{"formula": "Li5Si2B12", "sg": "Amm2, orthorhombic", "xc": "ML-DFT-r2SCAN", "room-temperature resistivity [μΩ cm]": 12.7}
{"formula": "La3PtO2", "sg": "Immm, orthorhombic", "xc": "ML-DFT-r2SCAN", "room-temperature resistivity [μΩ cm]": 44.9}
{"formula": "thorium monocarbide (ThC)", "sg": "Fm-3m, cubic", "xc": "ML-PBEsol + spin-orbit coupling", "room-temperature resistivity [μΩ cm]": 59}
{"formula": "TiHf5O8", "sg": "P-4m2", "xc": "ML-DFT-r2SCAN", "room-temperature resistivity [μΩ cm]": 73}